YScNi2Al (Imm2), (100) face; ML-RPBE; ΔE_N (RPBE) -1.55 eV
Cu2Zn3O4 (P-3m1), (02-21) surface; ML-RPBE; ΔE_C (RPBE) 4.09 eV
La4ThScCo15Ni6 (C2/m), (110) face; ML-r2SCAN meta-GGA; adsorption energy E_ads of C at the r2SCAN level 1.25 eV
Ta8Al2CoIr2 (P-1), (20-3) surface; ML-RPBE; adsorption energy of CO calculated with the RPBE functional -2.32 eV
Mo3Ga (Pm-3n), (100) face; ML-RPBE; ΔE_H (RPBE) -0.78 eV
Ba9ZnCu8Pd15 (I4/mmm), (114) face; ML-RPBE; adsorption energy of CO calculated with the RPBE functional -1.25 eV
Ir6Cu2B8ClBr2 (P-1), (001) face; ML-BEEF-vdW, on RPBE's structures; H adsorption energy (BEEF-vdW) -0.19 eV
Y2Hf2Al3 (C2/m), (112) face; an ML model of the study of adsorption in HSE06+D4 (starting from r²SCAN's structures); H adsorption energy (HSE06+D4) -1.33 eV
Sc6ZnNi2Mo (P21/m), (10-1) face; ML-r2SCAN meta-GGA; adsorption energy E_ads of N at the r2SCAN level -2.82 eV
Ti13Cr5Si6C15 (C222), (001) surface; an ML model of the study of adsorption in HSE06 (starting from r²SCAN's structures); E_ads(F) from HSE06 -1.01 eV
Y2Rh3Pt (R-3m), (01-18) face; ML-RPBE; adsorption energy of CO calculated with the RPBE functional -2.34 eV
Ni5Zn6 (Immm), (001) face; an ML model of the study of adsorption in HSE06 (starting from r²SCAN's structures); E_ads(H) from HSE06 -0.61 eV